Surrogate-model predictions (not first-principles results).

We ran ML-DFT-r2SCAN on SrSCNCl (P21/m, No. 11) and found that its electron-polaron binding energy E_b is 134 meV.